Estimates from a network trained on simulations for known or invented materials (not calculations)

ML-r2SCAN run on Ag1 Ga1 O2 (R-3m) finished: elastic tensor component C13 = 84 GPa
ML-r²SCAN+rVV10 run on Be1 O12 Se2 Sn3 Sr3 Zn4 (Ama2) finished: elastic tensor component C13 = 58 GPa